README: all listed values are machine-learned estimates of what the stated method would give and should not be cited as calculations or measurements. Some random noise has been added.

For a system consisting of a layer of Au(111) on a substrate of rock salt-type TiN(110) with an amount of O equivalent to 0.85 ML sandwiched between them (remark: this method has passed no lab check, and failed one on pairs that react), the ML-r2SCAN+rVV10 impurity-modified work of separation is about 0.43 J/m².
Turning to SiGe, ordered as zinc blende (the real alloy is random) containing one Au atom in an interstitial position and S at an interstitial site as nearest neighbours (remark: all defects neutral), the ML-HSE06 pairwise binding energy amounts to about 1.0 eV.
Modelling Ga on the Ge sublattice at the interface that Ge(110) forms with TaSi2 (CrSi2 type) (remark: an idealized interface) with ML-r2SCAN, one finds that the interfacial dopant segregation energy is -0.24 eV.
We consider one Cr atom in an interstitial position with an extra Mo atom between lattice sites as its nearest neighbour in bulk 2H-WSe2, for which the ML-HSE06 binding energy (energy released when two neutral defects form a neutral pair) is 2.8 eV.
In the case of a defect pair in MgO (Fm-3m) with Pd occupying one Mg site next to F substituting for O, the complex binding energy (sum of the two neutral formation energies minus that of the neutral pair) from ML-HSE06 is about 2.5 eV.
Based on ML-HSE06, the defect-pair binding energy for a vacant lattice site with substitutional Fe as its nearest neighbour in germanium (remark: all defects neutral) is estimated at 1.5 eV.
Note on the first-neighbour pair formed by Nb at a site normally held by Si and Ge substituting for Si in Si: pair dissociation energy (energy needed to split the neutral pair into isolated neutral defects) with ML-HSE06 is 0.3 eV.
For the As_Ge substitutional defect at the plane of contact between PtGe2 and Ge(111) (remark: an idealized interface), the interface segregation energy (referenced to the dopant inside the semiconductor, negative if the best interface site attracts it) at the ML-r2SCAN level of theory is -1.1 eV.
The entry for a pair of adjacent defects in monolayer MoSe2 comprising one N atom in place of a host Se atom and the W adatom records the ML-HSE06 neutral-pair binding energy as about 1.54 eV.
